Task: estimate the ML-DFT (r2SCAN) result for CaMg2Ir2As2 (R-3m).
Answer: elastic constant (C44) 41.4 GPa